Surrogate-model predictions

Q: What does estimated r2SCAN+rVV10 give for P63/mmc Dy(0001) on I41/a BaMoO4(101) (remark: this method failed a lab check: work of separation)?
A: The work of separation is 1.63 J/m².

Q: What does estimated r2SCAN+rVV10 give for trigonal NiTe₂ (0001)/CrB-type TaB (010)?
A: The work of separation is 3.01 J/m².

Task: estimate the estimated r2SCAN+rVV10 result for hexagonal Pm (0001)/hexagonal WS₂ (0001) (remark: this method failed a lab check: work of separation).
Answer: work of separation 1.41 J/m²

Q: What does estimated r2SCAN+rVV10 give for hexagonal Ti₅Si₃ (101̄1)/C15 HfMo₂ (110)?
A: The work of separation is 4.59 J/m².

Q: What does estimated r2SCAN+rVV10 give for hexagonal Ho (101̄0)/cubic SrTiO₃ (100) (remark: this method failed a lab check: work of separation)?
A: The work of separation is 2.7 J/m².

Q: What does estimated r2SCAN+rVV10 give for cubic Ir (100)/γ′-Cu₃Al (021)?
A: The work of separation is 4.88 J/m².

Q: What does estimated r2SCAN+rVV10 give for Pnma Mg2SiO4(010) on R-3m KNdTe2(10-14)?
A: The work of separation is 1.17 J/m².

Q: What does estimated r2SCAN+rVV10 give for C15 NdPt₂ (111)/orthorhombic Ti₆Ge₅ (110)?
A: The work of separation is 3.25 J/m².